Machine-learning estimates for known or invented materials (not calculations)

1. ordered Sn$_{0.5}$Si$_{0.5}$O$_2$ (space group I4$_1$md), interstitial Cu: ML-r2SCAN with HSE06 band edges (remark: further charges may be stable) E(1+/0) - E$_{VBM}$ 3.91 eV
2. Li$_3$Cd$_4$TaSe$_4$S$_4$ (space group P6$_3$mc): ML-DFT (r2SCAN) ΔE$_f$ -0.99 eV per atom
3. hafnium lanthanum germanium oxide glass (La/(Hf+La+Ge) = 0.33, Ge/(Hf+La+Ge) = 0.29): ML-DFT (r2SCAN) (remark: a learned potential made the glass) low-frequency dielectric constant 17.1
4. non-crystalline Ti-Hf-Pd (20 at.% Hf and 13 at.% Pd, balance Ti): ML-DFT (r2SCAN) (remark: a learned potential made the glass; the modulus is about 15% above a fully relaxed glass's) tensile modulus 87 GPa